Machine-learning estimates for possibly hypothetical materials (not calculations)

When Sr2BaS3 (P-3m1) is calculated with ML-r²SCAN, the hole Frohlich coupling is 2.69. When Ca2ScAlO5 (Ima2) is calculated with ML-r²SCAN, the hole Frohlich coupling is 3.8. We ran ML-r²SCAN on NbScHg2O6 (P2_1/c, monoclinic) and found that its hole Frohlich coupling is 3.17. We ran ML-r2SCAN+rVV10 and r2SCAN on CH3MnO3 (Pna2_1, orthorhombic) and found that its hole Frohlich coupling is 8.7. We ran ML-r²SCAN on AgLi2Na2K3Cs4O6 (Imm2, orthorhombic) and found that its hole Frohlich coupling is 9.8. We ran ML-r²SCAN on BiSrO5As (P-1, triclinic) and found that its hole Frohlich coupling is 5.0. When SnHf3O8 (I-42m, tetragonal) is calculated with ML-r²SCAN, the hole Frohlich coupling is 4.7. When RaZrV2Se8 (C2/m) is calculated with ML-r²SCAN, the hole Frohlich coupling is 1.58. When ScMgY3S7 (P6_3, hexagonal) is calculated with ML-r²SCAN, the hole Frohlich coupling is 1.69. When Dy2ZrO5 (Pnma) is calculated with ML-r²SCAN, the hole Frohlich coupling is 3.2. We ran ML-r²SCAN on DyB3O6 (C2/c, monoclinic) and found that its hole Frohlich coupling is 5.3. When Sr3BO3As (P6_3/mmc, hexagonal) is calculated with ML-r²SCAN, the hole Frohlich coupling is 4.4. We ran ML-r2SCAN+rVV10 and r2SCAN on Ba4Se3S (R-3m, rhombohedral) and found that its hole Frohlich coupling is 2.77. When Al4MgKSbO10 (Cc, monoclinic) is calculated with ML-r²SCAN, the hole Frohlich coupling is 9.5. We ran ML-r²SCAN on Ag3IO5 (Cmcm, orthorhombic) and found that its hole Frohlich coupling is 3.3. When NaRbLa2O2Te2 (P1, triclinic) is calculated with ML-r²SCAN, the hole Frohlich coupling is 3.4.